Rough figures, taken from calculations and perturbed at random

* monoclinic HfO2, Ba_Hf-F_O complex: approximate HSE06 (remark: the host may rearrange around Ba_Hf–F_O(+2); a lower state of Ba_Hf–F_O(+2) may be missing; the host may rearrange around Ba_Hf–F_O(+1)) thermodynamic charge transition level (+2/+1) from the valence band 0.69 eV